Surrogate-model predictions for materials that may not exist.

tetragonal Sn3La5 (space group I4/mcm, #140)
functional: ML-DFT (r2SCAN)
formation energy E_f calculated with spin–orbit coupling (SOC): -0.81 eV atom⁻¹

orthorhombic Zn9Hf9La4Ba6Si3 (space group Cmmm, #65)
functional: ML-DFT (r2SCAN)
formation energy E_f calculated with spin–orbit coupling (SOC): -0.28 eV atom⁻¹

BiSbAs2 (space group R3m)
functional: ML-r2SCAN+rVV10
formation energy E_f calculated with spin–orbit coupling (SOC): 0.04 eV atom⁻¹

Ba5Ga2 (space group Ibam)
functional: ML-DFT (r2SCAN)
formation energy E_f calculated with spin–orbit coupling (SOC): -0.28 eV atom⁻¹